Estimated by a model fitted to DFT

wurtzite GaN [P63mc], F on N's site next to Re on Ga's site; ML-DFT-HSE06; complex binding energy (> 0 is attractive) for F(N)^{0} + Re(Ga)^{+} → (F(N)–Re(Ga))^{+}: 1.35 eV
monoclinic hafnium oxide, (Cu(Hf) + Mg(Hf)) complex; surrogate DFT-HSE06; complex binding energy (> 0 is attractive) for Cu(Hf)^{0} + Mg(Hf)^{0} → (Cu(Hf)–Mg(Hf))^{0}: 1.1 eV
4H-silicon carbide, (Ge(Si) + Sc(C)) complex; ML-DFT-HSE06; complex binding energy (> 0 is attractive) for neutral pair from neutral constituents: 0.21 eV
beta-silicon nitride, (B(Si) + I(N)) complex; estimated DFT-HSE06; complex binding energy (> 0 is attractive) for neutral pair from neutral constituents: 4.5 eV
bixbyite indium oxide [No. 206], (Y(In) + O(i)) complex; surrogate DFT-HSE06; complex binding energy (> 0 is attractive) for Y(In)^{0} + O(i)^{2+} → (Y(In)–O(i))^{2+}: 0.44 eV
α-quartz silica, (P(Si) + K(i)) complex; estimated DFT-HSE06; complex binding energy (> 0 is attractive) for P(Si)^{-} + K(i)^{-} → (P(Si)–K(i))^{2-}: 0.51 eV
wurtzite aluminum nitride, (Zr(Al) + Mn(i)) complex; estimated DFT-HSE06; complex binding energy (> 0 is attractive) for Fermi level at the conduction band minimum: 1.2 eV
zincblende SiGe, (Sn(Ge) + Cu(i)) complex, an ordered alloy; ML-predicted DFT-HSE06; complex binding energy (> 0 is attractive) for Sn(Ge)^{0} + Cu(i)^{-} → (Sn(Ge)–Cu(i))^{-}: 0.12 eV
monoclinic zirconia, (Sr(Zr) + K(i)) complex; surrogate DFT-HSE06; complex binding energy (> 0 is attractive) for Sr(Zr)^{2-} + K(i)^{+} → (Sr(Zr)–K(i))^{-}: 0.65 eV
zincblende gallium arsenide, (Sb(Ga) + Zn(Ga)) complex; estimated DFT-HSE06; complex binding energy (> 0 is attractive) for Fermi level at the valence band maximum: 0.56 eV
IGZO (InGaZnO4) [No. 10], (Fe(In) + Hf(Zn)) complex, an ordered alloy; ML-DFT-HSE06; complex binding energy (> 0 is attractive) for Fe(In)^{-} + Hf(Zn)^{2+} → (Fe(In)–Hf(Zn))^{+}: 0.83 eV
β-gallium oxide [No. 12], (Fe(Ga) + Fe(Ga)) complex; ML-predicted DFT-HSE06; complex binding energy (> 0 is attractive) for Fe(Ga)^{0} + Fe(Ga)^{+} → (Fe(Ga)–Fe(Ga))^{+}: 0.13 eV